Machine-learning estimates, not calculations

{"compound": "ZnO", "system": "(Cl_O + As_O) complex", "method": "ML-estimated DFT-HSE06", "binding energy (positive if they attract) (As_O(-1) + Cl_O(+1) → As_O–Cl_O(0)) [eV]": 0.44}
{"compound": "rutile SnO2", "space_group": "P4_2/mnm", "system": "(Sb_Sn + C_O) complex", "method": "ML-DFT-HSE06", "binding energy (positive if they attract) (Fermi level at the conduction band's bottom) [eV]": 0.91}
{"compound": "sapphire (Al2O3)", "system": "(Nb_Al + Mo_Al) complex", "method": "surrogate DFT-HSE06", "binding energy (positive if they attract) (Fermi level at the valence band's top) [eV]": -2.13}
{"compound": "HfO2", "space_group": "Pca21", "system": "Se on O's site next to interstitial H", "method": "ML-DFT-HSE06", "binding energy (positive if they attract) (Se_O(0) + H_i(-1) → Se_O–H_i(-1)) [eV]": 0.42}
{"compound": "c-In2O3", "system": "(Li_In + I_O) complex", "method": "ML-predicted DFT-HSE06", "binding energy (positive if they attract) (I_O(+1) + Li_In(0) → I_O–Li_In(+1)) [eV]": 3.15}
{"compound": "C", "space_group": "Fd-3m", "system": "defect pair of a carbon vacancy and vanadium at a substitutional site", "method": "ML-estimated DFT-HSE06", "binding energy (positive if they attract) (vanadium_C(+1) + v_C(0) → vanadium_C–v_C(+1)) [eV]": 6.6}
{"compound": "zinc-blende SiGe", "system": "(Na_Si + Mg_Ge) complex, atomically ordered alloy", "method": "ML-predicted DFT-HSE06", "binding energy (positive if they attract) (Mg_Ge(0) + Na_Si(-1) → Mg_Ge–Na_Si(-1)) [eV]": 1.69}
{"compound": "Si2N2O", "space_group": "Cmc21", "system": "C on Si's site next to Ga on O's site", "method": "surrogate DFT-HSE06", "binding energy (positive if they attract) (Fermi level at the conduction band's bottom) [eV]": -0.39}
{"compound": "Ge", "system": "(Co_i + Va_Ge) complex", "method": "ML-estimated DFT-HSE06", "binding energy (positive if they attract) (v_Ge(-1) + Co_i(+1) → v_Ge–Co_i(0)) [eV]": 1.26}
{"compound": "bixbyite Sc2O3", "system": "(N_i + C_i) complex", "method": "surrogate DFT-HSE06", "binding energy (positive if they attract) (Fermi level at the conduction band's bottom) [eV]": -0.75}
{"compound": "GaSb", "system": "(Na_i + Mg_Ga) complex", "method": "ML-predicted DFT-HSE06", "binding energy (positive if they attract) (between neutral defects) [eV]": 1.08}
{"compound": "rutile GeO2", "space_group": "P42/mnm", "system": "vacancy of O next to interstitial Fe", "method": "estimated DFT-HSE06", "binding energy (positive if they attract) (between neutral defects) [eV]": 1.48}